Machine-learning estimates, not calculations

wurtzite AlN (space group P63mc), O on N's site next to interstitial vanadium (V, which isn't a vacancy); ML-estimated hybrid DFT (HSE06) (remark: shallow levels aren't counted); transition level above valence band (+1/0): 4.33 eV
Si2N2O (space group Cmc21), Fe on Si's site next to O on N's site; surrogate hybrid DFT (HSE06) (remark: shallow levels aren't counted); transition level above valence band (-1/-3): 5.95 eV
monoclinic hafnium(IV) oxide, interstitial Li atom paired with an interstitial Mn atom; estimated hybrid DFT (HSE06) (remark: shallow levels aren't counted); transition level above valence band (-1/-2): 5.61 eV
β-trisilicon tetranitride (space group P63/m, hexagonal), C substituting for N paired with Sr substituting for Si; ML-predicted hybrid DFT (HSE06) (remark: shallow levels aren't counted); transition level above valence band (+1/0): 1.55 eV